Surrogate-model predictions for known or invented materials (not simulated directly).

ZnWO4 in P2/c, Zn and W on each other's sites, charge: 0
functional: ML-r²SCAN
energy required to interchange two atoms on nearby lattice sites: 3.9 eV

Sr11Ca3Sc4 in Fm-3m, Sc and Ca on each other's sites, charge: 0
functional: ML-r²SCAN
energy required to interchange two atoms on nearby lattice sites: 0.2 eV

CoFeF4 in C2/c, Fe and Co on each other's sites, charge: 0
functional: ML-r2SCAN+U
energy required to interchange two atoms on nearby lattice sites: 0.3 eV

Ti7Pd in Pmma, Pd and Ti on each other's sites, charge: 0
functional: ML-r²SCAN
energy required to interchange two atoms on nearby lattice sites: 0.4 eV